# Estimates from a network trained on simulations for possibly hypothetical materials

| formula | space group | method | remark | predicted E_gap [eV] |
|---|---|---|---|---|
| HoCoB5O10 | P21/c | ML-r²SCAN+U | 4f levels left out | 3.8 |
| Mn5Rh2Mg5 | Immm | ML-r²SCAN | - | 0.0 |